Read every value below as a machine-learned estimate of what the stated method would give, not as a calculation or measurement. Some random noise has been added.

Result for Zn on the Ge sublattice at the interface between amorphous Lu0.8Nb0.2O1.7 and Ge(001) (remark: an idealized interface; a learned potential made the glass), ML-r2SCAN level, best-site segregation energy (interface minus semiconductor interior): about -0.35 eV.
Result for the Zn_Si substitutional defect at the interface between TaV2 and Si(110) (remark: an idealized interface), ML-r2SCAN level, interface segregation energy (referenced to the dopant inside the semiconductor, negative if the best interface site attracts it): about -1.7 eV.
For AlAs (F-43m) containing Sb on the Al sublattice and the La-on-Al substitution as nearest neighbours, we find the ML-HSE06 defect binding energy (pair and separate parts all uncharged, positive means bound) to be about 0.3 eV.
We report the ML-r2SCAN relaxed film-substrate work of separation for Pd(111) on sinoite-type Si2N2O(110) with 11.9 S atoms per square nanometre where the two meet (remark: not checked against measurements) as 0.9 J/m2.
ML-HSE06 puts the neutral-pair binding energy for Ge at a site normally held by Si and an extra Na atom between lattice sites in adjacent positions in the silicon lattice at about 0.00 eV.
We report the ML-HSE06 defect-pair binding energy for Pt at an interstitial site as a nearest neighbour of Sb occupying one Ga site in zinc-blende GaAs (remark: all defects neutral) as about 0.8 eV.
Our ML-r2SCAN estimate of the segregation energy (negative when the best interface site is more stable than a site inside the semiconductor) for an interstitial F atom in the interfacial region of YGe (CrB type)/Si(110) (remark: an idealized interface) is -2.74 eV.
For Sb(0001) deposited over F at a coverage of 2.14 ML on La2O3(0001) (A-type sesquioxide structure) (remark: not checked against measurements), the impurity-modified work of separation at the ML-r2SCAN level of theory is 0.42 J/m².
ML-HSE06 predicts the pairwise binding energy for substitutional Bi on the Cu site and the Mn-on-Cu substitution side by side in cuprite Cu2O (remark: all defects neutral) to be about 2.3 eV.
Within ML-r2SCAN, the interfacial dopant segregation energy for an extra Ti atom between lattice sites at the ReSi/Si(111) interface (remark: an idealized interface) comes to -1.65 eV.
The ML-HSE06 number for the binding energy (drop in energy from two distant neutral defects to one neutral pair) of a defect pair in germanium with the Li_Ge substitutional defect next to the Ti_Ge substitutional defect is 2.0 eV.
Here the solute segregation energy (energy with the dopant at its preferred interface site less that with it in the semiconductor) for an interstitial Mn atom at the Si(001) face beneath a layer of Ca5Ge3 (remark: an idealized interface) is given by ML-r2SCAN as -1.03 eV.
